Rough figures, taken from calculations and perturbed at random

At the approximate hybrid DFT (HSE06) level, Ca on Al's site next to a vacancy of Al in α-Al2O3 (R-3c) (remark: Ca_Al–v_Al(0) can rearrange into a lower defect; Ca_Al–v_Al(-1) can rearrange into a lower defect; Ca_Al–v_Al can rearrange into a lower defect) shows a (0/-) acceptor level below the conduction band of 6.97 eV. At the approximate hybrid DFT (HSE06) level, Ga vacancy in wurtzite GaN (P63mc) shows a (2-/3-) triple acceptor level below the conduction band of 1.15 eV. At the approximate hybrid DFT (HSE06) level, Zr on La's site next to a vacancy of O in hexagonal La2O3 (P-3m1) shows a (2-/3-) triple acceptor level below the conduction band of -0.02 eV. According to approximate hybrid DFT (HSE06), a Na$_{\mathrm{Sr}}$-Sc$_{\mathrm{Ti}}$ pair in tetragonal strontium titanium trioxide (No. 140) (remark: sensitive to the host's soft mode; the perfect host can distort, which the reference lacks; the host may rearrange around Na_Sr–Sc_Ti(0)) has a (0/2-) transition level below the conduction band of 2.89 eV.